Neural-network predictions for real and hypothetical materials.

[ML-DD-RSH-CAM] InGa7As8 (F-43m), Mg on In's site (remark: further charges may be stable): (0/-) acceptor level above the valence band = 0.0 eV
[ML-DFT-HSE06] Cr2(PO4)I (P2_1/c): predicted bandgap energy = 3.2 eV
[ML-r2SCAN+U] (010)-oriented Mn2SiO4 surface (Fddd), from the bulk band edges: ionisation energy = 5.9 eV
[ML-r2SCAN+U] manganese scandium oxide (Mn2Sc2O7) (Fd-3m), Mn_Sc + Sc_Mn antisite pair, charge: 0: energy cost of swapping two nearby atoms = 3.2 eV
[ML-r2SCAN+D3] amorphous Si60Ge31S9 (remark: a learned potential made the glass): formation energy per atom (ΔEf) = -0.3 eV atom⁻¹
[ML-DFT-r2SCAN] HfW2 deposited on Ge(110): γ_int = 0.5 J/m²
[ML-r2SCAN+rVV10 with HSE06 band edges] Ni(111)/LiTaO3(11−20): electron injection barrier = 1.6 eV
[ML-DD-r2SCANH with spin-orbit coupling] KTaB2O6 (P2_1): predicted bandgap energy = 7.2 eV
[ML-r2SCAN+rVV10] non-crystalline B6C94 (at.%, 2.781 g/cm3) (remark: a learned potential made the glass): formation energy per atom (E_form) = 0.6 eV atom⁻¹
[an ML model of the study of adsorption in HSE06+D4 (starting from r2SCAN+rVV10's structures)] iron antimonide (Fe5Sb4) (I4/m), (110)-oriented surface: O adsorption energy (HSE06+D4) = 0.6 eV
[ML-r2SCAN+rVV10] (010)-oriented Na2AsSe2 surface (P2_12_12_1): ionisation energy = 4.7 eV
[ML-DFT-r2SCAN] crystalline W3Zn on amorphous ZrO2 with 7 O/nm² between them (remark: a learned potential made the glass): work of separation with slabs frozen at the interface geometry = 2.8 J/m²
[ML-HSE06 with spin–orbit coupling] junction between GaSb and In0.125Al0.5Ga0.375Sb, (001) orientation, at the in-plane lattice constant of InP (remark: this method failed a lab check): valence band lineup (GaSb measured from In0.125Al0.5Ga0.375Sb) = 0.2 eV
[ML-DFT-r2SCAN] intermetallic Hf3Ag5 (P4/mmm): unscreened plasma frequency = 3.5 eV
[ML-r2SCAN with hybrid band edges] La0.7Dy0.3O1.5/GaN stack (remark: a learned potential made the glass; this method failed a lab check; 4f levels left out): conduction band lineup (La0.7Dy0.3O1.5 measured from GaN) = 1.6 eV
[an ML model of a learned potential] non-crystalline Si0.54La0.46O1.45N0.22: density (d) = 4.5 g/cm3